Properties predicted by machine learning for possibly hypothetical materials (not simulated directly):

Hg2Ge2AsP3 [C2], Te on As's site, in the growth that favours it most | ML-r2SCAN with HSE06 band edges (remark: further charges may be stable) | formation energy with Fermi level at valence band top (charge +1): 0.6 eV